Estimated by a model fitted to DFT

quartz-type GeO2, complex of F at an interstitial site and interstitial Fe at nearest-neighbour separation
functional: ML-HSE06
remark: shallow levels aren't counted
(+1/0) level measured from the valence band maximum: 3.06 eV

wurtzite AlN, nearest-neighbour configuration of Zr on the Al sublattice and an extra Mn atom between lattice sites
functional: ML-predicted HSE06
remark: shallow levels aren't counted
thermodynamic +4/+3 level above the valence band: 0.18 eV

m-HfO2, Na interstitial paired with C occupying one O site at nearest-neighbour distance
functional: ML-estimated HSE06
remark: shallow levels aren't counted
transition level for +7/+5 relative to the VBM: 1.81 eV

zinc-blende ZnS, interstitial Ni beside a S vacancy
functional: ML-HSE06
remark: shallow levels aren't counted
transition level above valence band (-1/-2): 3.08 eV